1. SrIr4In2Sn4 (space group I-42m): ML-DFT-HSE06 estimated bandgap energy 0.3 eV
2. V3CsTeSe2 (space group #11): ML-DFT-PBEsol formation enthalpy -0.7 eV/atom
3. CsF(110) [Fm-3m]/Pr2Hf2O7(110) [Fd-3m] heterojunction: ML-r2SCAN+rVV10 with HSE06 band edges (remark: 4f levels left out) valence band offset (CsF relative to Pr2Hf2O7) -1.4 eV
4. strontium gallium arsenide Sr5Ga2As (space group #140), (1 1 2) facet: ML-DFT-PBEsol E_surf 0.5 J m-2
5. HfS3(001) [P21/m]/AgCuS(010) [Cmcm] stack: ML-r2SCAN+rVV10 (remark: this method failed a lab check) ideal work of separation 0.3 J m-2
6. LaMgPt2Si2 (space group P-3m1), (0001) surface: ML-DFT-r2SCAN Ead of O using r²SCAN -2.1 eV
7. SrGaAlS4 (space group P4/nbm), Ca on Sr's site, in the growth that favours it most: ML-r2SCAN with HSE06 band edges (remark: further charges may be stable) defect formation energy E^f for a mid-gap Fermi level 0.1 eV
8. iridium palladium silicide Ir2Pd2Si (space group #63): ML-DFT-HSE06 estimated bandgap energy 0.0 eV
9. cesium thallium calcium iodide CsTlCaI6 (space group #149): ML-r2SCAN+rVV10 electron effective mass m* 0.9 m0
10. sodium lithium rhenium oxide Na3Li2ReO6 (space group #12): ML-DFT-r2SCAN valence-band hole effective mass 5 m0
11. zirconium tin oxide Zr3Sn5O16 (space group #65), (1 2 1) facet, from the bulk band edges: ML-DFT-r2SCAN ionization potential (IP) 7.7 eV
12. thallium cobalt zirconium sulfide TlCoZrS3 (space group #11), point defect V_Zr (q = 0), Zr-rich conditions: ML-DFT-r2SCAN formation enthalpy 5.8 eV
13. intermetallic Ba5Cu2Ga (space group #42): ML-DFT-r2SCAN estimated bandgap energy 0.0 eV
14. Fm-3m SrF2(110) on P4mm BaTiO3(100): ML-r2SCAN+rVV10 with HSE06 band edges valence band offset (SrF2 relative to BaTiO3) -2.7 eV
15. ML HfSe2 supported on Pd(111): ML-r2SCAN+rVV10 with HSE06 band edges (remark: this method failed a lab check) Schottky barrier Φn 0.4 eV
16. intermetallic CrCo2Al9 (space group #123): ML-DFT-r2SCAN plasma frequency 3.4 eV
17. Ni2P on ZnSe(001): ML-r2SCAN with HSE06 band edges (remark: this method failed a lab check) Schottky barrier Φn 1.3 eV
18. silicon germanium lanthanum oxide glass (Ge/(Si+Ge+La) = 0.34, La/(Si+Ge+La) = 0.31): ML-DFT-r2SCAN (remark: a learned potential made the glass) static dielectric constant ε0 11
19. calcium hafnium iron oxide CaHf4Fe7O16 (space group #55): ML-r2SCAN+U average linear thermal expansivity at room temperature 8 ppm/°C
20. intermetallic Sc8MnZn2 (space group #12): ML-DFT-HSE06 estimated bandgap energy 0.0 eV
21. PbMg8Ge7As12P4 (space group #1): ML-DFT-r2SCAN (remark: without LO-TO splitting) highest phonon wavenumber at q = 0 (without LO–TO splitting) 366 1/cm
22. barium nickel silicide BaNi4Si2 (space group #136): ML-r2SCAN+rVV10 shear modulus μ 45 GPa
23. CdTe(100) [F-43m]/MoTe2(0001) [P63/mmc] heterojunction: ML-r2SCAN+rVV10 with HSE06 band edges valence band offset (CdTe relative to MoTe2) 0.3 eV
24. β-In0.25Ga1.75O3/β-Al1.5In0.5O3 on β-Al1.25In0.5Ga0.25O3(010): an ML model of a dielectric-dependent hybrid+SOC (remark: this method failed a lab check) conduction band offset (β-Al1.5In0.5O3 relative to β-In0.25Ga1.75O3) 1.0 eV